orthorhombic La3Cu4Si4 (lanthanum copper silicide) (space group No. 71), (121) surface plane; ML-DFT-r2SCAN; E_vac − EF: 3.47 eV